Values estimated by a neural network for materials that may not exist (not first-principles results):

Fr<sub>4</sub>Ba<sub>3</sub>Be<sub>3</sub>Te<sub>2</sub>Se<sub>6</sub> (#28), Se on the Ba site
functional: ML-HSE06
remark: further charges may be stable
donor level (+1/0) above E<sub>v</sub>: 0.33 eV

Sr<sub>2</sub>GaSbO<sub>6</sub> (#87), In dopant on a Ga site
functional: ML-HSE06
remark: further charges may be stable
donor level (+1/0) above E<sub>v</sub>: 0.26 eV

HgGa<sub>4</sub>As<sub>4</sub>Se (#160), Ga on the Hg site
functional: ML-r2SCAN with HSE06 band edges
remark: further charges may be stable
donor level (+1/0) above E<sub>v</sub>: 0.96 eV

CaGd<sub>4</sub>O<sub>7</sub> (#12), Ca vacancy
functional: ML-HSE06
remark: further charges may be stable
donor level (+1/0) above E<sub>v</sub>: 0.80 eV

Nb<sub>2</sub>Ni<sub>3</sub>S<sub>8</sub> (#55), Nb on the Ni site
functional: ML-r2SCAN with HSE06 band edges
remark: further charges may be stable
donor level (+1/0) above E<sub>v</sub>: 0.87 eV

post-aragonite BaCO<sub>3</sub>, H interstitial
functional: ML-HSE06
remark: further charges may be stable
donor level (+1/0) above E<sub>v</sub>: 3.59 eV

SrCuScSe<sub>3</sub> (#11), La dopant on a Sr site
functional: ML-r2SCAN with HSE06 band edges
remark: further charges may be stable
donor level (+1/0) above E<sub>v</sub>: 1.27 eV

BaYGaS4 (P21/m), C on S's site
functional: ML-r2SCAN+rVV10 with HSE06 band edges
remark: further charges may be stable
donor level (+1/0) above E<sub>v</sub>: 1.38 eV

high-temperature La<sub>2</sub>WO<sub>6</sub>, F dopant on an O site
functional: ML-HSE06
remark: further charges may be stable
donor level (+1/0) above E<sub>v</sub>: 3.63 eV

YBO<sub>3</sub> (#167), Ge dopant on a B site
functional: ML-r2SCAN with HSE06 band edges
remark: further charges may be stable
donor level (+1/0) above E<sub>v</sub>: 4.02 eV

AlV<sub>3</sub>O<sub>9</sub> (#15), Mn dopant on an Al site
functional: ML-r2SCAN with HSE06 band edges
remark: further charges may be stable
donor level (+1/0) above E<sub>v</sub>: 1.85 eV

Dy<sub>3</sub>Cu<sub>3</sub>Sb<sub>4</sub> (#220), Sb on the Cu site
functional: ML-r2SCAN with HSE06 band edges
remark: further charges may be stable; 4f levels left out
donor level (+1/0) above E<sub>v</sub>: 0.57 eV